Output of a DFT surrogate

compound, space group, system, functional, result
SrCa4P8, C2/m, absolute temperature 300 K, ML-r²SCAN, isotopically pure lattice thermal conductivity 4.6 W/(m K)
Li11TiSb5, Cm, absolute temperature 300 K, ML-r²SCAN, isotopically pure lattice thermal conductivity 1.73 W/(m K)
RbLi2AsH20C19O8, P-1, -, ML-r²SCAN, mean lattice thermal conductivity with one isotope of each element at 300 K by the Boltzmann equation in r2SCAN 0.96 W/(m K)
Ba3LiAlHg2S25, P1, temperature: 300, ML-r²SCAN, mean lattice thermal conductivity with one isotope of each element at 300 K by the Boltzmann equation in r2SCAN 0.38 W/(m K)
SrInMoF6, P-31c, absolute temperature 300 K, ML-r²SCAN, isotopically pure lattice thermal conductivity 0.70 W/(m K)
TlCu2LuS4, C222_1, -, ML-r²SCAN, mean lattice thermal conductivity with one isotope of each element at 300 K by the Boltzmann equation in r2SCAN 0.93 W/(m K)
FeAl3C3, R3m, absolute temperature 300 K, ML-r²SCAN, isotopically pure lattice thermal conductivity 22.7 W/(m K)
La2MoO6, C2/c, absolute temperature 300 K, ML-r²SCAN, isotopically pure lattice thermal conductivity 2.42 W/(m K)
CsRbIn2Te4, P4/nbm, at 300 K, ML-r2SCAN+rVV10, isotopically pure lattice thermal conductivity 1.01 W/(m K)
BeAs2H36C38S, P1, temperature: 300, ML-r2SCAN+rVV10, mean lattice thermal conductivity with one isotope of each element at 300 K by the Boltzmann equation in r2SCAN 1.64 W/(m K)
AgBiTeSe, P3m1, at 300 K, ML-r2SCAN+rVV10, isotopically pure lattice thermal conductivity 0.62 W/(m K)
RaCuAs2BrF13, P-1, absolute temperature 300 K, ML-r2SCAN+rVV10, isotopically pure lattice thermal conductivity 0.84 W/(m K)